Machine-learning estimates for possibly hypothetical materials:

[ML-r2SCAN and r2SCAN+rVV10] CsAuBr4 [C2/c]: electronic polarisability = 25.3 Å³ per formula unit
[ML-r2SCAN and HSE06] Nb₈Al₇MnO₃₁F [Cm, no. 8]: electronic polarisability = 47.8 Å³ per formula unit